# Neural-network predictions for real and hypothetical materials (not calculations)

Within ML-r2SCAN+rVV10, the Be(10-10)/Bi₂O₂Se(103) interface (remark: this method failed a lab check) is found to have a work of separation of 1.64 J/m2.
Within ML-r2SCAN+rVV10, the Cr₂AlC(0001)/TiO₂(100) [P4₂/mnm] interface (remark: this method failed a lab check) is found to have a work of separation of 2.44 J/m2.
P63/mmc ZrNi3(10-10) on F-43m SiGe(110) was studied in ML-r2SCAN+rVV10 (remark: this method failed a lab check), where its work of separation equals 3.66 J/m2.
the BaSnO₃(110)/BaAl₂Te₄(100) interface, fit 2 was studied in ML-r2SCAN+rVV10 (remark: this method failed a lab check), where its work of separation equals 0.76 J/m2.
Fm-3m BaF2(111) on I4/mmm Ba4Sb2O(001) was studied in ML-r2SCAN+rVV10 (remark: this method failed a lab check), where its work of separation equals 0.47 J/m2.
Within ML-r2SCAN+rVV10, I4/mcm Zr2Si(101) on P41212 SiO2(100) (remark: this method failed a lab check) is found to have a work of separation of 3.02 J/m2.
Within ML-r2SCAN+rVV10, F-43m AlP(100) on I41/a SrZnF4(001) (remark: this method failed a lab check) is found to have a work of separation of 1.79 J/m2.
Within ML-r2SCAN+rVV10, the V₃B₄(001)/MnS(100) interface (remark: this method failed a lab check) is found to have a work of separation of 2.88 J/m2.